A fitted model's guesses for known or invented materials (not calculations)

crystal; symmetry; case; method; remark; result
Li2AgIn; F-43m; -; ML-r2SCAN; -; plasma energy in r2SCAN 7.68 eV
monolayer SnO on V(110); -; -; ML-r2SCAN+rVV10 with HSE06 band edges; this method failed a lab check; electron barrier 1.65 eV
magnesium (0001) in contact with nickel monosilicide (111); -; -; ML-r2SCAN+rVV10; this method failed a lab check; work of separation 2.17 J/m²
Y4Gd6Ca5Po20; P2/m, monoclinic; -; ML-r2SCAN+rVV10; -; mean lattice thermal conductivity with one isotope of each element at 300 K by the Boltzmann equation in r2SCAN 1.65 W/(m K)
bilayer FeGa2S4; -; -; ML-r2SCAN+rVV10; this method failed a lab check; work of separation 0.263 J/m²
amorphous (GeO2)0.763(Nb2O5)0.156(HfO2)0.081; -; -; ML-r2SCAN with HSE06's shift; "a learned potential made the glass; this method failed a lab check"; estimated Tauc gap 4.76 eV
ruthenium monosilicide (110)/hexagonal silicon nitride (10-10) junction; -; -; ML-r2SCAN+rVV10; this method failed a lab check; work of separation 2.62 J/m²
SnGe23; P3m1, trigonal; -; ML-r2SCAN; -; formation energy 0.03 eV per atom
Si10H7Br5O2; Cc, monoclinic; -; ML-HSE06; -; estimated band gap 3.20 eV
Cu3NiTi8; P4/mmm, tetragonal; -; ML-r2SCAN; -; bulk modulus 139 GPa
a-SiO2/a-HfO2 interface with B–Pm oxide interlayer (cation ratio 75:25); -; -; ML-r2SCAN; "a learned potential made the glass; this method failed a lab check; the HfO2 is largely crystalline"; threshold shift -0.295 V
RhHf6Sb2; P-62m, hexagonal; -; ML-r2SCAN; -; bulk modulus 137 GPa
ordered Cs1.5Na0.5BeF4; P-3m1, trigonal; -; ML-r2SCAN+rVV10; -; electron effective mass 0.50 electron masses
Ba4ThO6; R-3c; -; ML-r2SCANh; without LO-TO splitting; highest zone-center phonon 538 cm⁻¹
(1 0 0) Zr3Ba4Se10 surface; I4/mmm, tetragonal; from the bulk band edges; ML-r2SCAN+rVV10; -; ionization energy 4.78 eV
zirconia–crystalline Re3Zn interface, interfacial oxygen 4.5 nm⁻²; -; -; ML-r2SCAN; a learned potential made the glass; unrelaxed work of separation 2.24 J/m²